Provenance: each value below was estimated by a machine-learned model emulating the named method, and none was calculated or measured. Some random noise has been added.

When a substitutional Zn atom at the interface between Ni (fcc) and SiGe(110) (remark: an idealized interface) is treated with estimated DFT (r2SCAN), the segregation energy is about -1.14 eV.
For the interstitial-to-cluster binding energy of a single Na interstitial trapped by a cluster of three Te substituted next to a vacancy in Ge (remark: all defects neutral), estimated hybrid DFT (HSE06) yields 1.3 eV.
Using estimated r²SCAN+rVV10, we find that the film-substrate work of separation (including relaxation, with the impurity remaining on the surface where it is more stable) for rock salt-structured TiC(110) coated with W(110), with 12.6 B atoms per square nanometre at the boundary (remark: this method has passed no lab check, and failed one on pairs that react) is 4.3 J/m².
Checked the estimated r²SCAN+rVV10 interfacial work of separation (both surfaces relaxed, impurity retained by the one that binds it more strongly) for Sb(0001) on FeB-structured TiSi(210) with 10.3 C atoms per square nanometre where the two meet (remark: this method has passed no lab check, and failed one on pairs that react) and got 0.5 J/m².
